Rb2KPaF8 [I-4m2]
functional: ML-r2SCAN
formation energy from the elements: -3.7 eV per atom

KIn2PO2 [P-4m2], (001) surface
functional: ML-r2SCAN+rVV10
ionization energy: 2.3 eV

AlGaAs2(110)/Rh interface
functional: ML-r2SCAN
interface energy E_int: -0.3 J/m²

LaAu2InSi [P4/nmm]
functional: ML-r2SCAN
electrical resistivity at 300 K: 19 uOhm cm

Cu2Ir3In2 [I-4]
functional: ML-r2SCAN
formation energy from the elements: 0.0 eV per atom

LiCuAl4 [P4/mmm]
functional: ML-r2SCAN
electrical resistivity at 300 K: 9 uOhm cm

NaF(100) [Fm-3m] deposited on Ti2AlN(0001) [P63/mmc]
functional: ML-r2SCAN+rVV10
remark: this method failed a lab check
separation work: 0.9 J/m²

Ga0.1875In0.8125P/MgS on InP(110)
functional: ML-HSE06 + SOC
remark: this method failed a lab check
barrier height for holes going from In0.8125Ga0.1875P to MgS: 1.9 eV